Output of a DFT surrogate (not simulated directly)

Calculations on C13H13AgN2O2S in P-1 with ML-r²SCAN yield an orientation-averaged linear expansion coefficient α(300 K) of 20.2 ppm/K.
Calculations on GaAlK₂O₄ in Pm with ML-r2SCAN, quasi-harmonic to first order yield a r2SCAN-calculated average linear thermal expansivity at T = 300 K of 12.8 ppm/K.
Calculations on Al9Pt7 in Pm-3m with ML-r2SCAN, quasi-harmonic to first order yield a r2SCAN-calculated average linear thermal expansivity at T = 300 K of 9.9 ppm/K.
Calculations on Ru₁₂Zn₃Mn₂Sc₉ in P4/mmm with ML-r2SCAN, quasi-harmonic to first order yield a r2SCAN-calculated average linear thermal expansivity at T = 300 K of 9.2 ppm/K.
With ML-r2SCAN, quasi-harmonic to first order, we obtain for HfP₃Se₆ in R3̄ a r2SCAN-calculated average linear thermal expansivity at T = 300 K of 16.0 ppm/K.
Calculations on GaS (gallium(II) sulfide) in R3m with ML-r2SCAN+rVV10 yield an orientation-averaged linear expansion coefficient α(300 K) of 9.3 ppm/K.
With ML-r2SCAN, quasi-harmonic to first order, we obtain for ErNiB3 in R-3m a r2SCAN-calculated average linear thermal expansivity at T = 300 K of 7.6 ppm/K.
Calculations on Bi₁₁In₄Zn₃Zr₁₅ in P4/mmm with ML-r2SCAN, quasi-harmonic to first order yield a r2SCAN-calculated average linear thermal expansivity at T = 300 K of 11.3 ppm/K.
Calculations on V₃MnS₆ in P6₃22 with ML-r²SCAN yield an orientation-averaged linear expansion coefficient α(300 K) of 12.1 ppm/K.
With ML-r²SCAN, we obtain for Sn₆Cu₄In₂Ca₇Sr₂ in P4̄ an orientation-averaged linear expansion coefficient α(300 K) of 16.0 ppm/K.
Calculations on YAsO₄ (yttrium arsenate) in Cmmm with ML-r2SCAN, quasi-harmonic to first order yield a r2SCAN-calculated average linear thermal expansivity at T = 300 K of 7.3 ppm/K.
Calculations on nickel orthosilicate spinel with ML-r2SCAN+U yield an orientation-averaged linear expansion coefficient α(300 K) of 5.7 ppm/K.
Calculations on Al₂Hf₂B₃ in P3̄m1 with ML-r2SCAN+rVV10, quasi-harmonic to first order yield a r2SCAN-calculated average linear thermal expansivity at T = 300 K of 7.9 ppm/K.
With ML-r2SCAN, quasi-harmonic to first order, we obtain for ZnNi₄Zr in F4̄3m a r2SCAN-calculated average linear thermal expansivity at T = 300 K of 10.9 ppm/K.
With ML-r2SCAN, quasi-harmonic to first order, we obtain for FeCoC2 in I-4m2 a r2SCAN-calculated average linear thermal expansivity at T = 300 K of 6.3 ppm/K.
Calculations on LaAl3N4 in P-6c2 with ML-r²SCAN yield an orientation-averaged linear expansion coefficient α(300 K) of 4.7 ppm/K.
Calculations on InGd₂Ge₂ in P4/mbm with ML-r2SCAN, quasi-harmonic to first order yield a r2SCAN-calculated average linear thermal expansivity at T = 300 K of 14.4 ppm/K.
Calculations on ScGd₃O₆ in R3̄ with ML-r²SCAN yield an orientation-averaged linear expansion coefficient α(300 K) of 6.7 ppm/K.
Calculations on CuIr2S4 in Fd-3m with ML-r²SCAN yield an orientation-averaged linear expansion coefficient α(300 K) of 7.7 ppm/K.
With ML-r2SCAN, quasi-harmonic to first order, we obtain for PdGa₃ZnScF₁₆ in C222₁ a r2SCAN-calculated average linear thermal expansivity at T = 300 K of 14.8 ppm/K.
With ML-r²SCAN, we obtain for Ti₂CaSrO₆ in P31c an orientation-averaged linear expansion coefficient α(300 K) of 10.9 ppm/K.
With ML-r2SCAN, quasi-harmonic to first order, we obtain for Ti₄ScS₈ in R3̄m a r2SCAN-calculated average linear thermal expansivity at T = 300 K of 13.0 ppm/K.
Calculations on K3N in Pnma with ML-r2SCAN, quasi-harmonic to first order yield a r2SCAN-calculated average linear thermal expansivity at T = 300 K of 35.3 ppm/K.
With ML-r2SCAN, quasi-harmonic to first order, we obtain for K2Ca2Si2O7 in P63/mmc a r2SCAN-calculated average linear thermal expansivity at T = 300 K of 11.6 ppm/K.